{"compound": "tetragonal Ba₂SnO₄(001) deposited on cubic NaCl(100)", "method": "ML-r2SCAN+rVV10", "remark": "this method failed a lab check", "work of separation [J/m²]": 0.52}
{"compound": "La3Al2", "space_group": "P4/mbm", "system": "(100) surface", "method": "ML-DFT-r2SCAN", "surface energy [J/m2]": 0.91}
{"compound": "C11H10O2", "space_group": "P-1", "system": "C and H on each other's sites, charge: 0", "method": "ML-r2SCAN+rVV10", "energy to exchange two nearby atoms [eV]": 1.14}
{"compound": "PdS₂ monolayer contacted by As(01-12)", "method": "ML-r2SCAN+rVV10 with HSE06 band edges", "remark": "this method failed a lab check", "electron barrier [eV]": 0.58}
{"compound": "NaInThBr₆", "space_group": "P-31c", "system": "neutral point defect Va_Br, Br-rich", "method": "ML-r2SCAN+rVV10", "formation energy [eV]": 3.68}
{"compound": "cubic Si(110)/cubic MgSe(100) heterointerface", "method": "ML-r2SCAN+rVV10 with HSE06 band edges", "valence offset (film less substrate) [eV]": 1.54}
{"compound": "Ba₂BGaO₅", "space_group": "Imma", "system": "point defect Ni_Ga", "method": "ML-DFT-HSE06", "remark": "further charges may be stable", "transition level above valence band (0/-1) [eV]": 1.48}
{"compound": "Be₄H₇Br", "space_group": "Pm", "method": "ML-DFT-r2SCAN", "hole mass [m_e]": 3.17}